Learned estimates of DFT results for real and hypothetical materials (not first-principles results)

With ML-HSE06, we obtain for tetragonal Hg2TiGeO6 (space group P4mm) a predicted band gap of 2.04 eV.
With ML-r²SCAN+rVV10, we obtain for cubic ordered ZnTe0.125Se0.875 (space group F-43m) a shear modulus of 29.0 GPa.
With ML-r²SCAN+rVV10, we obtain for the Os (0001)/AlN (11−20) (wurtzite structure) interface (remark: this method failed a lab check) a work of separation of 2.43 J/m².
Calculations on Pb2CdWO6 (space group P21/c) with ML-r2SCAN yield a predicted band gap of 2.75 eV.
With ML-r²SCAN+rVV10, we obtain for a (021)-oriented surface of monoclinic Sr3Ga2As4 (space group C2/c) a surface energy of 0.72 J/m2.
With ML-r²SCAN+U+rVV10, we obtain for orthorhombic V2FCl3 (space group Pbam) a mean electron mass of 4.6 m_e.
With ML-r²SCAN+U and HSE06, we obtain for MgMo2O2(PO4)2 (space group P-1) an electronic permittivity of 4.29.
Calculations on monoclinic Y2Cu7Si2Ge3 (space group Cm) with ML-r2SCAN yield a plasma frequency of 3.93 eV.
With ML-LDA, we obtain for a (10-10)-oriented surface of hexagonal CdTi4N3 (space group P63/mmc) a work function of 3.71 eV.
Calculations on the (010) surface of Mn3Rh3Pt2 (space group Cmmm) with ML-r2SCAN yield a surface energy of 2.17 J/m2.
Calculations on amorphous As46Sc44Al10 oxide with ML-r2SCAN (remark: a learned potential made the glass) yield a formation energy of -2.76 eV/atom.
Calculations on a C_O center in rhombohedral TlCd(NO2)3 (space group R3) with ML-r²SCAN with HSE06 band edges (remark: further charges may be stable) yield a transition level above valence band (0/-1) of 2.50 eV.
With ML-evGW0, we obtain for orthorhombic ordered Hg0.25Cd0.75Se (space group Pmn21) a predicted band gap of 1.35 eV.
Calculations on the Sn0.0625Ge0.9375–Ge0.6875Si0.3125 heterointerface, pseudomorphic on Ge(110) with ML-HSE06 with spin–orbit coupling (remark: this method failed a lab check) yield a hole barrier from the first layer into the second of 0.35 eV.
Calculations on LaZr9O20 (space group P1) with ML-r²SCANh (remark: without LO-TO splitting) yield a top optical phonon of 756 cm-1.
Calculations on a (10-17)-oriented surface of rhombohedral Fe3Si5Ni2O15 (space group R32) with an ML model of the study of adsorption in HSE06 (starting from r²SCAN's structures) yield an adsorption energy of OH by HSE06 of -0.38 eV.